ML-HSE06 gives ThPdSiO in P4/nmm, no. 129 a predicted energy band gap of 0.00 eV.
ML-HSE06 predicts that Li$_9$LuTa$_2$V$_6$O$_{26}$ in R3, no. 146 has a high-frequency dielectric constant of 3.67.
ML-r²SCAN+rVV10 with HSE06 band edges predicts that MoSi$_2$(001) [I4/mmm] deposited on PbTiO$_3$(210) [P4mm] (remark: this method failed a lab check) has an electron barrier height of 0.50 eV.
ML-r²SCAN+rVV10 with HSE06 band edges gives the single-layer MoSSe (S side down)/Sn(100) interface (remark: this method failed a lab check) an electron barrier height of 0.35 eV.
ML-r²SCAN gives a (100)-oriented LuVO$_4$ surface in I$\bar{4}$, no. 82 a r²SCAN ΔE$_{ads}$(H) of -0.29 eV.
ML-r²SCAN, quasi-harmonic to first order gives Li$_2$TaVS$_4$ in P$\bar{3}$m1, no. 164 a mean linear thermal expansion coefficient at 300 K from r2SCAN of 16.1 ppm/K.
ML-r²SCAN predicts that LaPdAlRh$_2$ in R$\bar{3}$m, no. 166 has a formation enthalpy of -0.83 eV/atom.
ML-r²SCAN+rVV10 predicts that monoclinic Cs2Pa2Se6U in C2/m, No. 12 has a formation enthalpy of -1.61 eV/atom.
ML-HSE06+SOC predicts that the AlAs$_{1-x}$Sb$_x$ (x = 0.1875)/Al$_x$Ga$_{1-x}$As (x = 0.6875) heterojunction, coherently strained to (001)-oriented InP (remark: this method failed a lab check) has a valence band offset (AlAs$_{0.8125}$Sb$_{0.1875}$ relative to Al$_{0.6875}$Ga$_{0.3125}$As) of 0.00 eV.
ML-r²SCAN+rVV10 gives Pb(111)/Ta-ended Ta$_2$AlC(0001) (211 MAX structure) (remark: this method failed a lab check) an interfacial work of separation of 2.73 J/m^2.
ML-r²SCAN gives largely disordered PbZn deposited on a-HfSiO$_4$ (remark: a learned potential made the glass; this method failed a lab check) an EWF of 4.19 eV.
ML-r²SCAN gives CaSbF$_5$ in P$\bar{6}$, no. 174 a m$_h$* of 4.6 m_e.